Surrogate-model predictions

PdCoO2(01-12) [R-3m] on SrTl(110) [Pm-3m] / surrogate r²SCAN+rVV10 / work of separation: 2 J/m2
Nb3Al2C(100) [P4132] on Gd2Ti2O7(100) [Fd-3m] / surrogate r²SCAN+rVV10 (remark: this method failed a lab check: work of separation) / work of separation: 2.15 J/m2
Cmmm BiTi8O7(010) on P4/nmm LaCuOS(101) / surrogate r²SCAN+rVV10 (remark: this method failed a lab check: work of separation) / work of separation: 1.4 J/m2
ZrSi2(010) [Cmcm] on TiH2(101) [I4/mmm] / surrogate r²SCAN+rVV10 / work of separation: 2.58 J/m2
TiIr3(100) [Pm-3m] on Ta2Ni(211) [I4/mcm] / surrogate r²SCAN+rVV10 / work of separation: 6.21 J/m2
IrGe(001) [Pnma] on BaSe3(101) [P-421m] / surrogate r²SCAN+rVV10 (remark: this method failed a lab check: work of separation) / work of separation: 1.02 J/m2
CaSO4(100) [Cmcm] on AgGaTe2(101) [I-42d] / surrogate r²SCAN+rVV10 / work of separation: 0.22 J/m2
CuAu(110) [P4/mmm] on YSi2(10-11) [P6/mmm] / surrogate r²SCAN+rVV10 / work of separation: 2.46 J/m2
CuInO2(01-12) [R-3m] on InGaP2(100) [P-4m2] [zincblende (110)] / surrogate r²SCAN+rVV10 / work of separation: 0.66 J/m2
KI(110) [Fm-3m] on KCl(110) [Fm-3m] / surrogate r²SCAN+rVV10 / work of separation: 0.22 J/m2
CuAu(110) [P4/mmm] on IrO2(100) [P42/mnm] / surrogate r²SCAN+rVV10 / work of separation: 2.04 J/m2
LaZn(110) [Pm-3m] on Si(100) [Fd-3m] / surrogate r²SCAN+rVV10 (remark: this method failed a lab check: work of separation) / work of separation: 2.36 J/m2
CaMg2N2(0001) [P-3m1] on BP(111)B [F-43m] / surrogate r²SCAN+rVV10 / work of separation: 2.73 J/m2
SrAg5(10-10) [P6/mmm] on WTe2(001) [Pmn21] / surrogate r²SCAN+rVV10 / work of separation: 1.04 J/m2
PbSb2O6(10-12) [P-31m] on Na3AgO2(001) [Ibam] / surrogate r²SCAN+rVV10 / work of separation: 1.62 J/m2
P63/mmc Lu(10-10) on I-42m Cu2HgGeS4(001) / surrogate r²SCAN+rVV10 (remark: this method failed a lab check: work of separation) / work of separation: 3.64 J/m2
HgPo(100) [Fm-3m] on Ru(0001) [P63/mmc] / surrogate r²SCAN+rVV10 / work of separation: 2.45 J/m2
CoGa(110) [Pm-3m] on ZrB2(10-11) [P6/mmm] / surrogate r²SCAN+rVV10 / work of separation: 3.24 J/m2
VRh3(110) [Pm-3m] on Rh(111) [Fm-3m] / surrogate r²SCAN+rVV10 / work of separation: 4.87 J/m2
Nb5Se4(110) [I4/m] on Ba2NF(10-14) [R-3m] / surrogate r²SCAN+rVV10 (remark: this method failed a lab check: work of separation) / work of separation: 1.11 J/m2
P4/nmm ZrSiS(001) on I4/mcm Ta2Ni(110) / surrogate r²SCAN+rVV10 / work of separation: 2.92 J/m2
P63/mmc Ta2AlC(0001) on Im-3m Ta(110) / surrogate r²SCAN+rVV10 / work of separation: 5.86 J/m2
K3AuO(110) [Pm-3m] on ZrO2(110) [Pca21] / surrogate r²SCAN+rVV10 / work of separation: 1.09 J/m2
Cu3Ge(001) [Pmmn] on GeAsSe(001) [Pnna] / surrogate r²SCAN+rVV10 (remark: this method failed a lab check: work of separation) / work of separation: 0.63 J/m2
BeAl2O4(100) covered by Ni(001) / surrogate r²SCAN+rVV10 (remark: this method failed a lab check: a work of adhesion's change between two substrates) / work of separation: 1.85 J/m2
Pnnm PtGe2(110) on Fm-3m AgBr(100) / surrogate r²SCAN+rVV10 (remark: this method failed a lab check: work of separation) / work of separation: 0.76 J/m2
Nb5N6(0001) [P63/mcm] on PbSb2O6(11-20) [P-31m] / surrogate r²SCAN+rVV10 (remark: this method failed a lab check: work of separation) / work of separation: 3.43 J/m2
BN(0001) [P63/mmc] on CaCd2Sb2(10-11) [P-3m1] / surrogate r²SCAN+rVV10 / work of separation: 0.27 J/m2
Im-3m Mo(100) on P63/mcm Hf5Al3N(10-10) / surrogate r²SCAN+rVV10 / work of separation: 4.4 J/m2
MgGa2O4(001) covered by Na(110) / surrogate r²SCAN+rVV10 (remark: this method failed a lab check: a work of adhesion's change between two substrates) / work of separation: 0.61 J/m2
MgPd(111) [Pm-3m] on Nb3Sn(111) [Pm-3n] / surrogate r²SCAN+rVV10 / work of separation: 3.68 J/m2
Sr(111) on KCl(110) (rock salt structure) / surrogate r²SCAN+rVV10 (remark: this method failed a lab check: a work of adhesion's change between two substrates) / work of separation: 0.37 J/m2